Predictions of a model fitted to DFT (not simulated directly).

1. Y5Al2 (Ibam, orthorhombic): ML-r2SCAN shear modulus μ 28.5 GPa
2. CuCo2CrTe3 (P2_1/m, monoclinic): ML-r2SCAN shear modulus μ 23.3 GPa